{"compound": "Pm-3m KTaO₃(100)/I-42d CuInSe₂(110) junction", "method": "ML-r²SCAN+rVV10", "remark": "this method failed a lab check", "work of separation [J/m²]": 0.62}
{"compound": "P6₃/mcm Y₅Ge₃(0001)/Fm-3m Cu(111) junction, coincidence cell 4", "method": "ML-r²SCAN+rVV10", "remark": "this method failed a lab check", "work of separation [J/m²]": 2.52}
{"compound": "Pa-3 RuSe₂(100)/Fm-3m HfO₂(110) junction", "method": "ML-r²SCAN+rVV10", "remark": "this method failed a lab check", "work of separation [J/m²]": 0.88}
{"compound": "Fm-3m TbTe(100) on Fm-3m KCl(100)", "method": "ML-r²SCAN+rVV10", "remark": "this method failed a lab check", "work of separation [J/m²]": 0.27}
{"compound": "P-4m2 AlInP₂(001) [zincblende (100)]/P6₃/mmc K₃As(0001) junction", "method": "ML-r²SCAN+rVV10", "remark": "this method failed a lab check", "work of separation [J/m²]": 0.91}
{"compound": "R-3c Ga2O3(0001) on P3121 Te(10-10)", "method": "ML-r²SCAN+rVV10", "remark": "this method failed a lab check", "work of separation [J/m²]": 0.47}
{"compound": "I4₁/amd YSi₂(001)/F-43m GaN(110) junction", "method": "ML-r²SCAN+rVV10", "remark": "this method failed a lab check", "work of separation [J/m²]": 2.05}
{"compound": "P213 ZrOS(110) on R-3c Fe2O3(10-11)", "method": "ML-r²SCAN+rVV10", "remark": "this method failed a lab check", "work of separation [J/m²]": 1.60}
{"compound": "Im-3m Mo(110) on Fm-3m Co2FeAl(110)", "method": "ML-r²SCAN+rVV10", "remark": "this method failed a lab check", "work of separation [J/m²]": 5.29}
{"compound": "Fm-3m Co2FeSi(100) on Pnma HfSi(210)", "method": "ML-r²SCAN+rVV10", "remark": "this method failed a lab check", "work of separation [J/m²]": 4.45}
{"compound": "Imma BaAg₂(011)/P6₃/mmc Sr(0001) junction", "method": "ML-r²SCAN+rVV10", "remark": "this method failed a lab check", "work of separation [J/m²]": 0.93}
{"compound": "Cmcm CsCuO(100) on I41md NbAs(001)", "method": "ML-r²SCAN+rVV10", "remark": "this method failed a lab check", "work of separation [J/m²]": 1.73}